Estimates, from a fitted model

For each compound: ML-estimated band gap [eV]; ML-estimated heat of formation [eV/atom]
Cs2SrBr2F2 6.8 -2.9
BaNa2SiSe4 3.3 -1.4
Lu0.35Tm0.65VO4 3.6 -3.2
BaTe0.15Se2.85 1.5 -1.2
Ca0.1Sr0.9PdF4 (space group P4/nmm) 3.1 -2.9
AuOF 2.0 -0.51
Al0.9In0.1N 5.0 -1.5
Sr4Sm4Zn3PtO15 3.1 -2.9